Task: estimate the ML-r2SCAN+rVV10 result for a stack of two Au monolayers (remark: this method failed a lab check).
Answer: W_sep 0.487 J m⁻²

Task: estimate the ML-r2SCAN+rVV10 result for the ZrTeSe4 bilayer (remark: this method failed a lab check).
Answer: W_sep 0.274 J m⁻²

Task: estimate the ML-r2SCAN+rVV10 result for the Ti2AsTe2 bilayer (remark: this method failed a lab check).
Answer: W_sep 0.371 J m⁻²

Q: What does ML-r2SCAN+rVV10 give for bilayer Nb3Cl8 (remark: this method failed a lab check)?
A: The W_sep is 0.232 J m⁻².